# Predictions of a model fitted to DFT for possibly hypothetical materials (not first-principles results)

According to ML-r2SCAN+rVV10, SnTe2As4Ir4Se3 in Cmmm has an isotropic average of the lattice thermal conductivity tensor at room temperature without isotopic disorder (phonon Boltzmann equation, r2SCAN meta-GGA) of 11.9 W m⁻¹ K⁻¹.

According to ML-DFT-r2SCAN, Ba8MoW3O20 in P21 (at 300 K) has a lattice contribution to thermal conductivity in the isotopically pure limit of 0.88 W m⁻¹ K⁻¹.

At the ML-DFT-r2SCAN level, monoclinic ZnZrHf2SmClO8 in C2 shows an isotropic average of the lattice thermal conductivity tensor at room temperature without isotopic disorder (phonon Boltzmann equation, r2SCAN meta-GGA) of 2.68 W m⁻¹ K⁻¹.

At the ML-DFT-r2SCAN level, monoclinic Zr12Ca7RaO32 in Cm shows an isotropic average of the lattice thermal conductivity tensor at room temperature without isotopic disorder (phonon Boltzmann equation, r2SCAN meta-GGA) of 3.14 W m⁻¹ K⁻¹.

At the ML-DFT-r2SCAN level, ZnB9N in R-3m (at 300 K) shows a lattice contribution to thermal conductivity in the isotopically pure limit of 13.0 W m⁻¹ K⁻¹.

According to ML-r2SCAN+U, monoclinic RuCO3 in P2/c (T/K = 300) has a lattice contribution to thermal conductivity in the isotopically pure limit of 20.3 W m⁻¹ K⁻¹.

At the ML-DFT-r2SCAN level, tetragonal Pb2Ba3O7 in P42/mnm shows an isotropic average of the lattice thermal conductivity tensor at room temperature without isotopic disorder (phonon Boltzmann equation, r2SCAN meta-GGA) of 1.70 W m⁻¹ K⁻¹.

At the ML-DFT-r2SCAN level, tetragonal Mo2PrNaO8 in I-4 shows an isotropic average of the lattice thermal conductivity tensor at room temperature without isotopic disorder (phonon Boltzmann equation, r2SCAN meta-GGA) of 2.38 W m⁻¹ K⁻¹.